Properties predicted by machine learning (not first-principles results):

1. Ti2Pd3Au in P4mm, (001) surface: ML-PBEsol surface energy 1.94 J/m²
2. MgSi₂(112̄2) slab in P3̄m1, No. 164: ML-r²SCAN surface energy 0.60 J/m²
3. barium calcium tungstate (Ba₂CaWO₆) in P2₁/c, No. 14, (101̄)-oriented surface: ML-r²SCAN+rVV10 surface energy 1.31 J/m²
4. La₈NbV₇O₃₂(1̄11) slab in P1, No. 1: ML-r²SCAN surface energy 0.64 J/m²
5. Y₄ON₃(114) slab in I4/mmm, No. 139: ML-r²SCAN surface energy 1.29 J/m²
6. KLu₂CuSe₄(131) slab in Cmcm, No. 63: ML-r²SCAN surface energy 0.51 J/m²
7. FeRuGe(001) slab in Fddd, No. 70: ML-r²SCAN surface energy 1.69 J/m²
8. NaY₇Ag₂Si₆As₄(101̄4) slab in R3m, No. 160: ML-r²SCAN surface energy 0.97 J/m²